Values estimated by a neural network for materials that may not exist (not first-principles results).

| crystal | method | interface energy per unit area [J/m2] |
|---|---|---|
| Mo3Ge/4H-SiC(0001) Schottky contact | ML-r²SCAN | 2.08 |
| NbCr2/SiGe(001) Schottky contact | ML-r²SCAN | 0.55 |
| cobalt aluminide/gallium phosphide (110) Schottky contact | ML-r²SCAN | 1.35 |
| Zr3Cu4Si2/silicon(001) Schottky contact, with Ir segregation | ML-r²SCAN | 0.30 |
| Ru2Si on GaN(10-10) | ML-r²SCAN | 1.88 |
| LaNi3 on ZnO(000-1) | ML-r²SCAN | -3.42 |
| ScCu2Ga/aluminum phosphide (110) Schottky contact | ML-r²SCAN | 0.24 |
| LaCu2 on InP(001) | ML-r²SCAN | -1.50 |
| Sc3FeC4/beryllium telluride (110) Schottky contact | ML-r²SCAN | -0.12 |
| ScAu/α-Ga2O3(0001) Schottky contact | ML-r²SCAN | -4.36 |
| trinickel silicide/O-terminated diamond(001) Schottky contact | ML-r²SCAN | -0.92 |
| MoSi2 on ZnO(10-10) | ML-r²SCAN | 1.35 |